Machine-learning estimates, not calculations

Q: What does ML-r²SCAN give for migration of the B_N–V_N pair in rock-salt zirconium mononitride in Fm3̄m, no. 225?
A: The migration barrier is 4.2 eV.

Task: estimate the ML-predicted HSE result for a pair made of yttrium at the zirconium position and magnesium at the zirconium position in monoclinic zirconium oxide in P2₁/c, no. 14.
Answer: E_b (Mg_Zr× + Y_Zr′ ⇌ (Mg_Zr-Y_Zr)′, energy released on pairing) 0.44 eV

Task: estimate the estimated HSE result for a pair made of tellurium at the arsenic position and rhenium at the indium position in CuAu-I ordered InGaAs₂ in P4̄m2, no. 115 (an ordered alloy) (remark: shallow levels aren't counted).
Answer: (2+/+) double donor level above the valence band 0.12 eV

Q: What does estimated HSE give for F on C's site next to O on C's site in 4H-SiC in P63mc?
A: The E_b (F_C••• + O_C•• ⇌ (F_C-O_C)•••••, energy released on pairing) is -1.98 eV.

Task: estimate the ML-HSE result for a pair made of gallium at the phosphorus position and calcium at the indium position in zinc-blende indium(III) phosphide in F4̄3m, no. 216.
Answer: E_b (Ca_In′ + Ga_P′ ⇌ (Ca_In-Ga_P)′′, energy released on pairing) -0.29 eV

Q: What does estimated HSE give for a pair made of interstitial vanadium and manganese at the boron position in h-boron nitride in P6₃/mmc, no. 194?
A: The E_b (Mn_B′ + vanadiumᵢ× ⇌ (Mn_B-vanadiumᵢ)′, energy released on pairing) is 2.2 eV.

Q: What does ML-estimated HSE give for a pair made of interstitial nickel and sulfur at the arsenic position in cubic aluminium arsenide (remark: shallow levels aren't counted)?
A: The (+/-) transition level below the conduction band is 0.06 eV.

Task: estimate the estimated r²SCAN result for Co migration by the interstitial mechanism in La2O3 in P-3m1 (hexagonal, charge +3).
Answer: migration barrier 1.59 eV

Q: What does ML-estimated HSE give for a pair made of interstitial oxygen and iodine at the oxygen position in alpha-quartz silicon dioxide in P3₂21, no. 154 (remark: shallow levels aren't counted)?
A: The (+/0) donor level above the valence band is 3.51 eV.

Task: estimate the ML-predicted r²SCAN result for Ni migration by the vacancy mechanism in TaC in Fm-3m (rock-salt, on Ta's site, paired with a vacancy of Ta).
Answer: migration barrier 4.07 eV

Task: estimate the ML-predicted r²SCAN result for migration of the Lu_Ti–V_Ti pair in C54 titanium disilicide in Fddd, no. 70.
Answer: migration barrier 4.21 eV

Q: What does estimated HSE give for La on Al's site next to interstitial F in alpha-Al2O3 in R-3c?
A: The E_b (La_Al• + Fᵢ× ⇌ (La_Al-Fᵢ)•, energy released on pairing) is 1.17 eV.

Task: estimate the surrogate HSE result for a pair made of interstitial beryllium and silicon at the hafnium position in monoclinic hafnium dioxide in P2₁/c, no. 14 (remark: shallow levels aren't counted).
Answer: (0/-) acceptor level above the valence band 5.12 eV

Task: estimate the surrogate r²SCAN result for Tiᵢ diffusion in tetragonal stannous oxide in P4/nmm, no. 129 (q=+2).
Answer: migration barrier 1.1 eV

Q: What does surrogate HSE give for a pair made of niobium at the tungsten position and carbon at the tungsten position in 2H-tungsten(IV) selenide (remark: shallow levels aren't counted)?
A: The (0/-) acceptor level above the valence band is 0.1 eV.

Q: What does ML-HSE give for a pair made of sulfur at the oxygen position and calcium at the germanium position in α-quartz germanium oxide in P3₁21, no. 152?
A: The E_b (neutral defects, energy released on pairing) is 2.73 eV.